At the ML-HSE06 with spin-orbit coupling where it matters, averaged at 300 K, over all directions level, Li5NBr2 in Immm shows an avg. mh* at the HSE06 level of 5.2 m_0.
According to ML-r2SCAN+rVV10, Ba4CdTe4Se in I-4 has a mh* of 0.93 m_0.